Machine-learning estimates for known or invented materials (not first-principles results).

When Si with a Be0.6Hf0.4O0.95N0.24 overlayer is calculated with ML-r2SCAN with hybrid band edges (remark: a learned potential made the glass; this method failed a lab check), the conduction band step from the semiconductor to the insulator is 1.60 eV.
When the As (01-12)–ML α-In2Se3 (octahedral In down) interface is calculated with ML-r2SCAN+rVV10 with HSE06 band edges (remark: this method failed a lab check), the n-type Schottky barrier height is -0.33 eV.
We ran ML-HSE06 on oxygen-site nitrogen in NbFeCaO5 [C2/c] (remark: further charges may be stable) and found that its trap level E_t − E_v (0/+) is 1.70 eV.
We ran ML-r2SCAN+rVV10 with HSE06 band edges on barium-site potassium in BaLi3P2 [C2/m] (at the allowed chemical potentials that minimize its formation energy) (remark: further charges may be stable) and found that its energy of defect formation with the Fermi level at the gap centre is 0.16 eV.
We ran ML-r²SCAN on YGeSi [I-4m2] and found that its intraband plasma frequency is 5.21 eV.
When the (20-25) surface of Mg2NBr [R-3m] (from the bulk band edges) is calculated with ML-r²SCAN, the IP is 5.07 eV.
When Al2YInTe6 [P21] is calculated with ML-HSE06, the predicted VBM–CBM gap is 1.75 eV.
We ran ML-r2SCAN+rVV10 on Pt (001) in contact with HfC (001) (remark: this method failed a lab check) and found that its interface separation energy is 3.70 J m⁻².
We ran ML-r2SCAN+rVV10 on SnAg3Fe5In [Pmmn] and found that its predicted VBM–CBM gap is 0.00 eV.
We ran ML-r²SCAN on a (110)-oriented surface of Pd2Ru [Immm] and found that its work function φ is 5.07 eV.
When a (100)-oriented surface of trirutile copper(II) tantalate is calculated with ML-r2SCAN+U, the IP is 7.50 eV.
When silicon-site aluminum in SiC (silicon carbide) [P63mc] is calculated with an ML model of the study of a defect (r2SCAN, against HSE06's band edges) (remark: further charges may be stable), the ΔE_f of the defect at midgap under optimal growth conditions for its formation is 0.67 eV.